Approximate values: calculated results with some random noise added.

With the approximate HSE06 functional, the transition level below conduction band (+2/+1) for the As_N-Mn_Ga complex in wurtzite GaN works out to about 2.53 eV.
Approximate HSE06 puts the transition level below conduction band (0/-1) for a defect pair of an Al atom occupying a Si lattice site and a vanadium atom occupying a Si lattice site in 4H-CSi at 1.3 eV.
The approximate HSE06 functional places the transition level below conduction band (+2/0) for C on O's site next to Zr on In's site in bixbyite In2O3 (Ia-3) (remark: C_O–Zr_In(+2) has rearranged away from the named sites) at about -0.39 eV.
System: the Sn_Si-Cl_i complex in c-Si (remark: Sn_Si–Cl_i(+1) is lower with its parts further apart); functional: approximate HSE06; transition level below conduction band (+1/0): about 0.60 eV.
For the Ga_Al-Vac_Al complex in wurtzite AlN (#186) (remark: Ga_Al–v_Al can rearrange into a lower defect), the approximate HSE06 transition level below conduction band (+1/0) is about 4.76 eV.
The predicted transition level below conduction band (-1/-2) for the Si_Al-Vac_La complex in rhombohedral perovskite AlLaO3, using approximate HSE06, is 4.69 eV.
[approximate HSE06] The transition level below conduction band (+1/0) for the In_Zn-Vac_Zn complex in sphalerite SeZn (remark: the host may rearrange around In_Zn–v_Zn(+1)) is about 1.68 eV.
For the F_O-Y_Hf complex in baddeleyite-type HfO2, the transition level below conduction band (0/-1) at the approximate HSE06 level of theory is 0.21 eV.
Our approximate HSE06 estimate of the transition level below conduction band (+1/0) for the Y_Al-Y_Al complex in wurtzite AlN (#186) is about 5.26 eV.
When Nb on Ti's site next to a vacancy of Sr in tetragonal SrTiO3 (I4/mcm) (remark: sensitive to the host's soft mode; the perfect host can distort, which the reference lacks; the host may rearrange around Nb_Ti–v_Sr(+2); a lower state of Nb_Ti–v_Sr(+2) may be missing) is treated with approximate HSE06, the transition level below conduction band (+2/-1) is about 2.52 eV.
[approximate HSE06] The transition level below conduction band (0/-2) for an O_i center in beta-Ga2O3 is about 0.95 eV.
